The numbers that follow are not calculations or measurements: all are machine-learned estimates of what the specified method would give. Some random noise has been added.

In ML-r2SCAN, the relaxed work of adhesion associated with a layer of Mg(0001) on a substrate of YOF(0001) with Mg at 0.56 monolayer coverage sandwiched between them (remark: not checked against measurements) is about 0.61 J/m^2.
Question: For the Sn(100)-on-CaF2(111) interface carrying B at a coverage of 0.42 ML (remark: this method failed a lab check: a work of adhesion's change between two substrates), what is the work of separation in ML-r2SCAN+rVV10? Answer: 0.2 J/m^2.
If ML-r2SCAN+rVV10 is used for the In(101)-on-Al-terminated AlB2(0001) interface carrying an amount of F equivalent to 1/4 ML (remark: this method has passed no lab check, and failed one on pairs that react), the resulting relaxed work of adhesion is 0.7 J/m^2.
The relaxed work of separation that ML-r2SCAN+rVV10 assigns to the W(110)/V2C(111) interface with 0.62 ML of O (remark: this method has passed no lab check, and failed one on pairs that react) is 2.40 J/m^2.
Evaluating the relaxed separation energy per unit area for Mo(110) bonded to LaAlO3(10-10) with 7.9 atoms/nm² of S in between (remark: not checked against measurements) with ML-r2SCAN gives 0.1 J/m^2.
Entry for Cu3Au(111) deposited over Zr at an areal density of 10.1 nm^-2 on CaF2(111) (remark: this method failed a lab check: a work of adhesion's change between two substrates): ML-r2SCAN+rVV10 work of separation after relaxation = 1.5 J/m^2.
The predicted work of adhesion (energy per area to part the interface into relaxed surfaces, leaving the impurity where the energy is lower) for Ag(111)/Ta-terminated ε-TaN-type TaN(0001) with 5.4e14 atoms/cm² of Mg between film and substrate (remark: this method has passed no lab check, and failed one on pairs that react), using ML-r2SCAN+rVV10, is 2.4 J/m^2.
ML-r2SCAN+rVV10 predicts the work of separation (relaxed separated slabs minus the joined interface, per unit area, with the impurity on its preferred side) for the TiN(001)-on-WB(112) interface carrying 10.4 atoms/nm² of S (remark: this method has passed no lab check, and failed one on pairs that react) to be 1.2 J/m^2.
The value we adopt for the ML-r2SCAN interfacial work of separation of Pd(001)/TaN-terminated tungsten carbide-type TaN(10-11) with B at 11.1 atoms per nm² between film and substrate (remark: not checked against measurements) is 2.6 J/m^2.
ML-r2SCAN+rVV10 relaxed film-substrate work of separation for Sb(0001) in contact with LaOBr(001) across an interface containing O at a coverage of 0.44 ML (remark: this method failed a lab check: a work of adhesion's change between two substrates): 0.3 J/m^2.
